Estimated by a model fitted to DFT

Calculations on a film of Ti2GaC (0001) on TbMg (110) with ML-estimated r2SCAN+rVV10 yield an ideal work of separation of 2.81 J/m2.
Calculations on a film of Ti2O (0001) on V2B3 (010) with ML-estimated r2SCAN+rVV10 yield an ideal work of separation of 5.04 J/m2.
Calculations on Pb(001) on LaOBr(001) (matlockite structure) with ML-estimated r2SCAN+rVV10 (remark: this method failed a lab check: a work of adhesion's change between two substrates) yield an ideal work of separation of 0.28 J/m2.
With ML-estimated r2SCAN+rVV10, we obtain for a film of CuAl (11-2) on LuNiSb (110) (remark: this method failed a lab check: work of separation) an ideal work of separation of 2.45 J/m2.
With ML-estimated r2SCAN+rVV10, we obtain for a film of Na (110) on BaSe (100) (remark: this method failed a lab check: work of separation) an ideal work of separation of 0.29 J/m2.
Calculations on a film of Fe (111) on Os (0001) with ML-estimated r2SCAN+rVV10 yield an ideal work of separation of 4.53 J/m2.
With ML-estimated r2SCAN+rVV10, we obtain for a film of SrMg2N2 (0001) on Ba3P4 (010) an ideal work of separation of 0.62 J/m2.
Calculations on a film of HfTe2 (0001) on Na (110) with ML-estimated r2SCAN+rVV10 yield an ideal work of separation of 0.86 J/m2.
Calculations on Pm-3m YAg(111) on Im-3m W(110) with ML-estimated r2SCAN+rVV10 yield an ideal work of separation of 3.08 J/m2.
Calculations on P-6m2 NbN(10-10) on I4/mmm Bi2O2Se(101) with ML-estimated r2SCAN+rVV10 (remark: this method failed a lab check: work of separation) yield an ideal work of separation of 0.59 J/m2.
With ML-estimated r2SCAN+rVV10, we obtain for a film of rhombohedral InSe (0001) on hexagonal CdS (10-10) an ideal work of separation of 0.32 J/m2.
With ML-estimated r2SCAN+rVV10, we obtain for a film of Pd (111) on HfB2 (11-20) an ideal work of separation of 4.82 J/m2.
With ML-estimated r2SCAN+rVV10, we obtain for a film of Sr3BiN (110) on ZnAs (100) an ideal work of separation of 1 J/m2.
With ML-estimated r2SCAN+rVV10, we obtain for a film of CoSi2 (111) on Pd2Si (0001) an ideal work of separation of 2.96 J/m2.
Calculations on Im-3m W(110) on P42/mnm MgH2(101) with ML-estimated r2SCAN+rVV10 (remark: this method failed a lab check: work of separation) yield an ideal work of separation of 2.48 J/m2.
Calculations on a film of TiSe2 (0001) on ZnTe (100) with ML-estimated r2SCAN+rVV10 (remark: this method failed a lab check: work of separation) yield an ideal work of separation of 0.35 J/m2.